orthorhombic CaTi₆₃ (100) surface (Fmm2)
functional: ML-RPBE
ΔE_H (RPBE): -0.98 eV